Surrogate-model predictions

{"compound": "Ti3Al (0001) [P6_3/mmc] on a LuPO4 (110) [I4_1/amd] substrate", "method": "surrogate r2SCAN+rVV10", "remark": "this method failed a lab check: work of separation", "separation work [J m-2]": 1.76}
{"compound": "SrSn (010) [Cmcm] on a RaF2 (111) [Fm-3m] substrate", "method": "surrogate r2SCAN+rVV10", "remark": "this method failed a lab check: work of separation", "separation work [J m-2]": 0.5}
{"compound": "TaB2 (10-11) [P6/mmm] on a MoS2 (0001) [R3m] substrate", "method": "surrogate r2SCAN+rVV10", "remark": "this method failed a lab check: work of separation", "separation work [J m-2]": 0.48}
{"compound": "BeO (10-10) [P6_3mc] on a ZnGeN2 (100) [Pna2_1] substrate", "method": "surrogate r2SCAN+rVV10", "separation work [J m-2]": 0.93}
{"compound": "YPt3 (110) [Pm-3m] on a PrMg (110) [Pm-3m] substrate", "method": "surrogate r2SCAN+rVV10", "separation work [J m-2]": 4.24}
{"compound": "YSi2 (10-11) [P6/mmm] on a TiW (111) [Fd-3m] [bcc (111)] substrate", "method": "surrogate r2SCAN+rVV10", "separation work [J m-2]": 3.68}
{"compound": "I4/mmm WSi2(001) on P4mm BaTiO3(100)", "method": "surrogate r2SCAN+rVV10", "remark": "this method failed a lab check: work of separation", "separation work [J m-2]": 1.84}
{"compound": "WB2 (0001) [P6_3/mmc] on a Co (111) [Fm-3m] substrate", "method": "surrogate r2SCAN+rVV10", "separation work [J m-2]": 5.4}